La2O2Sc4Si3 (I4/mmm)
functional: ML-DFT (r2SCAN)
reflectance at a wavelength of 650 nm: 42.0 %

CuTe4Zr6 (Cmcm)
functional: ML-DFT (r2SCAN)
reflectance at a wavelength of 650 nm: 49.6 %

Ca8In2Ge (C2/m)
functional: ML-DFT (r2SCAN)
reflectance at a wavelength of 650 nm: 54.1 %

Co3FeNb16Sn12Sr8 (R3m)
functional: ML-DFT (r2SCAN)
reflectance at a wavelength of 650 nm: 49.3 %

Al3HfZr12 (P4/mmm)
functional: ML-DFT (r2SCAN)
reflectance at a wavelength of 650 nm: 59.7 %

SrIr2Pa2 (P4/nmm)
functional: ML-DFT (r2SCAN)
reflectance at a wavelength of 650 nm: 46.5 %

BiCoSn (P2_1/c)
functional: ML-DFT (r2SCAN)
reflectance at a wavelength of 650 nm: 56.2 %

AgNNi4 (C2/c)
functional: ML-DFT (r2SCAN)
reflectance at a wavelength of 650 nm: 55.3 %

Ca3Ge4Ni2 (C2/m)
functional: ML-DFT (r2SCAN)
reflectance at a wavelength of 650 nm: 47.0 %

Ba3CsLi3Pt3 (P4/nmm)
functional: ML-DFT (r2SCAN)
reflectance at a wavelength of 650 nm: 41.9 %

Mn3Al3Fe6Sn2Pd6 (C2/m)
functional: ML-DFT (r2SCAN)
reflectance at a wavelength of 650 nm: 56.3 %

TbFeSi2 (P21/m)
functional: ML-DFT (r2SCAN)
reflectance at a wavelength of 650 nm: 46.0 %